Mg3ZnO4 in Cmmm, No. 65 / ML-r2SCAN / mean electron effective mass: 0.34 electron masses
MgInAlS4 in P2/m, No. 10 / ML-r2SCAN+rVV10 / mean electron effective mass: 0.41 electron masses
C13H14N4OS in P2_1/c, No. 14 / ML-r2SCAN+rVV10 / mean electron effective mass: 6.2 electron masses
BaPbTi2O6 in I4mm, No. 107 / ML-r2SCAN / mean electron effective mass: 0.94 electron masses